Surrogate-model predictions for possibly hypothetical materials.

Formula  Symmetry  System  Method  Remark  Result
melt-quenched amorphous 58Ga2O3·24Sc2O3·18La2O3  -  -  ML-HSE06  a learned potential made the glass  estimated band gap including tail states 4.7 eV
hexagonal Zn3Ga6AlGe3N13  P63  -  ML-r²SCAN  without LO-TO splitting  highest optical phonon frequency at Γ 782 1/cm
SmMn4Ga8  I4/mmm  -  ML-r²SCAN  -  bulk modulus B 81 GPa
Ba4PtSn  C2/c  (301) surface  ML-r²SCAN  -  electron work function 2.3 eV
MoBi  I41md  -  ML-r²SCAN  -  modulus of rigidity (G) 35 GPa
Al0.3125Ga0.6875P0.75Sb0.25–In0.0625Al0.9375As0.3125P0.6875 heterointerface on GaP(001)  -  -  ML-HSE06+SOC  this method failed a lab check  valence band offset ΔEv (positive if lower in In0.0625Al0.9375As0.3125P0.6875) 0.9 eV
melt-quenched amorphous Si0.7Sr0.21B0.09O1.269N0.317  -  -  ML-r2SCAN+rVV10  a learned potential made the glass  energy of formation from the elements -2.6 eV/atom
TiSi2/GaN(10-10)  -  -  ML-r2SCAN with HSE06 band edges  this method failed a lab check  barrier height ΦBn 0.6 eV
KNb0.75Ta0.25O3–NaTaO3 heterointerface on YSc0.25In0.75O3(001)  -  -  an ML model of a dielectric-dependent hybrid+SOC  this method failed a lab check  conduction band offset ΔEc (positive if lower in KTa0.25Nb0.75O3) 0.9 eV
tetragonal FeAg2Sn2Se5(001) surface  I-42m  -  ML-r²SCAN  -  surface formation energy 0.2 J/m²
monoclinic gallium tantalate (GaTaO4)  C2/m  (100)-oriented surface  ML-r²SCAN  -  ΔE_OOH* (r2SCAN) 4.7 eV
orthorhombic bismuth sulfide (Bi2S3)  Pnma  -  ML-r²SCAN  without LO-TO splitting  highest optical phonon frequency at Γ 299 1/cm
monoclinic BaCa5Te6  C2/m  Br_{Te}  ML-HSE06  further charges may be stable  (+/0) thermodynamic transition level above the valence band edge 2.3 eV
PbGa3Te4  C2/m  -  ML-r2SCAN+rVV10  -  bulk modulus B 23 GPa
rhombohedral GeTe(11-20) on top of B(10-11)  -  -  ML-r2SCAN+rVV10 with HSE06 band edges  -  valence band offset ΔEv (positive if lower in B) 0.1 eV
orthorhombic CaAgAsO4  Pnma  Ca vacancy (V_{Ca}) diffusion, ion charge: 2, path: the easiest  ML-r2SCAN on a learned potential's paths  -  E_mig 1.1 eV